BiInS2 [Pnma], neutral S vacancy, S-rich by ML-r2SCAN+rVV10 => defect formation energy 2.02 eV
triclinic calcium carbonate (CaCO3) [P-1], neutral Va_C defect, C-rich by ML-r²SCAN => defect formation energy 6.83 eV
monoclinic BaBe2Se3 [Cc], neutral Va_Se defect, Se-rich by ML-r2SCAN+rVV10 => defect formation energy 4.18 eV
rhombohedral Ca4Sb2Se [R-3m], neutral Va_Se defect, Se-rich by ML-r²SCAN => defect formation energy 4.98 eV
Cu2Ag6Al [P42/mnm], neutral Cu vacancy, Cu-rich by ML-r²SCAN => defect formation energy 0.55 eV
orthorhombic Cu2CdSnTe2S2 [Fmm2], neutral Va_S defect, S-rich by ML-r2SCAN+rVV10 => defect formation energy 1.89 eV
Ba7CaTi8O24 [I4mm], neutral O vacancy, O-rich by ML-r²SCAN => defect formation energy 5.11 eV
TiBr3 [C2/c], neutral Br vacancy, Br-rich by ML-r2SCAN+U => defect formation energy 3.17 eV